crystal; space group; functional; interband contribution to ε2 at 0.75 eV
Sr2Y5Mg2Ru4; P42/mmc; ML-r²SCAN+rVV10; 40.9
Ga4Zn6Sr; P-6m2; ML-r²SCAN; 93
Bi2MgZr6; P-62m; ML-r²SCAN; 35.0
Nb5Ta4In; P4/mmm; ML-r²SCAN; 64
AgK; Pm-3m; ML-r²SCAN+rVV10; 1.39
Mg12Si16IrPd12Pt4Au3; P-1; ML-r²SCAN; 39.9
Pd2SrSb; R-3m; ML-r²SCAN; 5.6
Pb3Mg8; R-3m; ML-r²SCAN; 41.3
Sn4RuMg; I4/mcm; ML-r²SCAN; 19.6
Zn2Sn3Sb; Fd-3m; ML-r²SCAN; 89
PdMoTi2; P4/mmm; ML-r²SCAN; 49.6
MnPt3In2; P4/mmm; ML-r²SCAN; 43.9
Ag2Ni30Ca3As8Se12; I4/mmm; ML-r²SCAN; 37.6
Mo3Nb2Zr; P4/mmm; ML-r²SCAN; 47.6
YN2Bi2; I4/mmm; ML-r²SCAN; 8.3
Ba3Pt2Ge4; C2/m; ML-r²SCAN; 22.1